Neither calculated nor measured, every value below is a machine-learned model's estimate of what the named method would find. Some random noise has been added.

Entry for the Zn–Mn complex (Zn_N–Mn_i) in sinoite (N2OSi2): ML-hybrid DFT (HSE06) binding energy (positive = bound) for neutral pair from neutral constituents = 4.8 eV.
The short answer is that the ML-hybrid DFT (HSE06) E<sub>bind</sub> (neutral defects, positive if bound) for a Sc–vacancy defect pair (Sc<sub>i</sub>–V<sub>Zn</sub>) in ZnTe is about 4.1 eV.
Within the ML-hybrid DFT (HSE06) approximation, the association energy for neutral defects (positive = bound) for Sc_i–C_O in alpha-aluminum oxide takes the value about 7.17 eV.
In the ML-hybrid DFT (HSE06) description of a palladium–tungsten defect pair (Pd(i)–W(B)) in h-BN, the pairing energy (neutral defects, isolated defects minus complex) is 1.6 eV.
ML-hybrid DFT (HSE06) pair binding energy (energy of the isolated neutral defects minus that of the neutral pair) for one Fe atom adsorbed on the sheet directly beside Ta at a site normally held by W in ML WS2: 2.2 eV.
For an interstitial Ru atom neighboring a substitutional Se impurity at the O site (Ru_i–Se_O) in theta-aluminium oxide, we find the ML-hybrid DFT (HSE06) binding energy of the complex (neutral defects, positive means attraction) to be 0.5 eV.
Using ML-hybrid DFT (HSE06), we find that the binding energy of the complex for neutral defects (> 0 is attractive) for the complex formed by a native hafnium interstitial and an interstitial manganese atom (Hf_{i}–Mn_{i}) in HfO2 (Pca2_1, orthorhombic) is 0.50 eV.
We consider Ge on Si's site next to interstitial F in HfSiO4 (I41/amd), for which the ML-hybrid DFT (HSE06) binding energy (positive if they attract) (between neutral defects) is about 1.1 eV.
Based on ML-hybrid DFT (HSE06), the binding energy (positive if they attract) (between neutral defects) for the v(Ge)-Mo(Ge) complex in tetragonal GeO₂ is estimated at about 3.7 eV.
Within ML-hybrid DFT (HSE06), the binding energy Eb for neutral pair from neutral constituents (energy released on pairing) for the N-Au pair (N_{P}–Au_{Ga}) in zinc-blende GaP comes to 0.1 eV.
In the case of a Ga-site vacancy next to Ta replacing Ga (VGa–TaGa) in CuAu-I ordered In₀.₅Ga₀.₅As (compositionally ordered alloy), the E_b (energy released on pairing) for neutral defects from ML-hybrid DFT (HSE06) is 1.4 eV.
Within ML-hybrid DFT (HSE06), the E_b (energy cost of separating the pair) for neutral pair from neutral constituents for a F substitutional on Te paired with a C interstitial in CdTe comes to 2.6 eV.
The pairing energy (neutral defects, energy cost of separating the pair) for a complex of substitutional Na on the Si site and the vanadium interstitial in β-Si3N4, according to ML-hybrid DFT (HSE06), is about 6.01 eV.
Based on ML-hybrid DFT (HSE06), the association energy (energy released on pairing) for neutral pair from neutral constituents for an yttrium–copper defect pair (Y(La)–Cu(La)) in hexagonal La2O3 is estimated at 0.35 eV.
